Estimates for ideal, clean interfaces

At the ML-predicted r²SCAN+rVV10 level, hexagonal NbSi2(10-10)/monoclinic HgCdO2(11-1) (remark: this method failed a lab check: work of separation) shows a separation work of 2.67 J m⁻². According to ML-predicted r²SCAN+rVV10, rhombohedral PtTe(0001)/trigonal Pr2O2Se(0001) (remark: this method failed a lab check: work of separation) has a separation work of 0.76 J m⁻². At the ML-predicted r²SCAN+rVV10 level, R-3 BaSnF6(01-12) on Immm K2PtS2(001) shows a separation work of 0.38 J m⁻². According to ML-predicted r²SCAN+rVV10, cubic LaPt2(110)/tetragonal Bi2O2Se(103) (remark: this method failed a lab check: work of separation) has a separation work of 1.89 J m⁻². According to ML-predicted r²SCAN+rVV10, tetragonal Nb5Ge3(110)/rhombohedral CuRhO2(10-14) (remark: this method failed a lab check: work of separation) has a separation work of 4.34 J m⁻². According to ML-predicted r²SCAN+rVV10, cubic LaPd3(111)/α2-Ti3Al(20-21) has a separation work of 3.23 J m⁻². According to ML-predicted r²SCAN+rVV10, F-43m YPtSb(110) on R-3m RbTmS2(10-11) has a separation work of 0.98 J m⁻². At the ML-predicted r²SCAN+rVV10 level, tetragonal Ti4O5(100)/hexagonal TaS2(0001) shows a separation work of 1.95 J m⁻².